Wherever a method is named below, the value is a machine-learned estimate of what it would give, not a calculation or measurement. Some random noise has been added.

Within the ML-HSE06 approximation, the pair dissociation energy (energy needed to split the neutral pair into isolated neutral defects) for the nearest-neighbour configuration of the Ti_i defect and substitutional O on the C site in C takes the value about 7.78 eV.
Method: ML-r2SCAN; property: best-site segregation energy (interface minus semiconductor interior); structure: Al occupying one Si site in the interfacial region of amorphous SiO1.22N0.52/Si(001) (remark: an idealized interface; a learned potential made the glass); value: about -0.55 eV.
ML-HSE06 predicts the attachment energy (one extra neutral interstitial joining a neutral cluster, positive if bound) for the complex formed when the Mo_i defect joins a dopant-vacancy complex of composition C4V in Ge (Fd-3m) to be about 4.5 eV.
For the interfacial segregation energy for O at an interstitial site sitting between the VRh3 film and the Si(111) surface (remark: an idealized interface), the ML-r2SCAN value is -0.38 eV.
The ML-HSE06 number for the binding energy (separated minus paired, all defects neutral) of a single Pt atom replacing Ge and the O_Si substitutional defect in adjacent positions in the SiGe, ordered as zinc blende (the real alloy is random) lattice is 1.4 eV.
For the Hf_i defect at the amorphous In0.8Nb0.2O1.7/Si(001) interface (remark: an idealized interface; a learned potential made the glass), the segregation energy (energy change on moving the dopant from inside the semiconductor to its most stable interface site) expected from ML-r2SCAN is -5.7 eV.
When an extra H atom between lattice sites at the Si(001) face beneath a layer of amorphous Si0.7Ge0.3O2 (remark: an idealized interface; a learned potential made the glass) is treated with ML-r2SCAN, the interface segregation energy (lowest-energy interface site minus semiconductor bulk site) is -2.0 eV.
